These calculated values have been blurred a little, so none is exact.

Estimated segregation energy ΔE_seg vs. bulk for Se for Si in the film (site 4, with 6 Ti and 1 Si as neighbours) at a contact of amorphous Ti0.50Si0.50 on Si, sample 6 (approximate HSE06 with spin–orbit coupling): about -2.71 eV.
Approximate r2SCAN meta-GGA predicts the metastable (4+/3+) charge transition level above the VBM for a Si(Zn)-Sn(Zn) pair in ZnO (remark: Si_Zn–Sn_Zn(+4) may not be converged) to be about 0.9 eV.
The (1−/2−) charge transition level above the VBM for a F(O)-F(O) pair in cubic Sc2O3 (Ia-3), according to approximate HSE06 hybrid DFT, is 5.3 eV.
Approximate r²SCAN (VASP, on a learned potential's structure, coarse mesh) puts the segregation energy normalised per defect for a Σ13(134) grain boundary in Mo with O in hole 1 at -2.63 eV.
Note on diffusion of nitrogen-site oxygen via nitrogen vacancies in rock-salt ZrN: max. ETS over solute jumps with approximate r2SCAN meta-GGA is 2.12 eV.
For In on Cd's site next to a vacancy of Te in zinc-blende CdTe (F-43m), the (1+/1−) charge transition level below the CBM expected from approximate HSE06 hybrid DFT is about 0.17 eV.
Here the segregation energy ΔE_seg vs. bulk for the As-doped a-Ti0.50Si0.50/Si contact (sample 6, dopant on Si site 1 in plane 4, with 4 Si neighbors) is given by approximate r²SCAN (VASP, unrelaxed) as -0.16 eV.
We consider the Cu Σ19(331) grain boundary co-doped with C in interstitial position 1 and S on the roomy Cu site, for which the approximate r²SCAN (Ansatz, relaxing) segregation energy normalised per defect is about -0.72 eV.
In approximate r2SCAN meta-GGA, the lowest energy found at a separation of 4.37 Å relative to the nearest-neighbor pair (charge state -3) associated with C on N's site next to Li on Al's site in wurtzite AlN (P63mc) (remark: C_N–Li_Al can rearrange into a lower defect) is -0.99 eV.
Using approximate r²SCAN+rVV10 with HSE06 band edges, we find that the valence band lineup (MoTeS measured from WSSe) for a WSSe/MoTeS van der Waals heterostructure (remark: this method failed a lab check: barrier for holes) is -1.1 eV.
Method: approximate HSE06 hybrid DFT; property: association energy (neutral pair from neutral constituents, energy released on pairing); structure: an Al(Ga)-Sn(Ga) pair in GaN; value: -0.52 eV.
Approximate HSE06 hybrid DFT association energy (C(O)^{0} + Li(i)^{1+} → (C(O)–Li(i))^{1+}, energy released on pairing) for a C(O)-Li(i) pair in beta-Ga2O3: about 0.4 eV.
